This document contains no calculations or measurements, only machine-learned estimates of what each named method would give. Some random noise has been added.

The segregation energy (dopant energy at the best interface site minus that inside the semiconductor) that ML-predicted r²SCAN assigns to tin at a site normally held by Si placed at the Zn (hcp)-on-Si(100) interface (remark: an idealized interface) is about -0.7 eV.
For a complex of a Ga-for-Si substitution and a Pt-for-Si substitution in zinc-blende Si₀.₅Ge₀.₅ (F4̄3m, No. 216, modeled as an ordered alloy), the ML-predicted HSE06 binding energy (neutral pair from neutral constituents, positive means attraction) is 0.16 eV.
The short answer is that the ML-predicted r²SCAN minimum segregation energy (interface minus semiconductor interior, at the most favourable site) for chromium at an interstitial site at the boundary between Si(100) and a film of CuAl₂ (remark: an idealized interface) is -1.4 eV.
The entry for an extra cobalt atom between lattice sites added to the vacancy-centred As2V cluster in α-Ge (remark: all defects neutral) records the ML-predicted HSE06 stepwise interstitial binding energy as 3.38 eV.
In the ML-predicted r²SCAN description of Na(110) on SrF₂(111) (fluorite structure) with 1/3 ML of sulfur where the two meet (remark: not checked against measurements), the separation energy per unit area (after relaxation, impurity kept on the side that minimizes the energy) is 0.43 J m-2.
Question: For Sb(C)-Cl(i) in cubic C (Fd-3m), what is the binding energy (positive if they attract) (between neutral defects) in ML-predicted HSE06? Answer: 4.20 eV.
For the Co(0001)/ZrO₂(101) (tetragonal zirconia structure) stack with phosphorus impurities at 1.3e15 cm⁻² between the layers (remark: this method failed a lab check: a work of adhesion's change between two substrates), the ML-predicted r2SCAN+rVV10 relaxed work of separation (cost per unit area of detaching the film, with the impurity on the more favourable face) is 0.42 J m-2.
The relaxed adhesion energy (work per area to split the interface, minimized over which surface keeps the impurity) that ML-predicted r²SCAN assigns to the Pt(001)/LiTaO₃(10-10) (lithium niobate structure) stack with 7.1 atoms of silicon per square nanometre between the layers (remark: not checked against measurements) is about 1.1 J m-2.
Entry for a layer of RuAl(110) on a substrate of Hf-ended SrHfO₃(101) (orthorhombic perovskite structure) with 5.3e14 silicon atoms per square centimetre sandwiched between them (remark: this method failed a lab check: a work of adhesion's change between two substrates): ML-predicted r2SCAN+rVV10 film-substrate work of separation (including relaxation, with the impurity remaining on the surface where it is more stable) = about 2.14 J m-2.
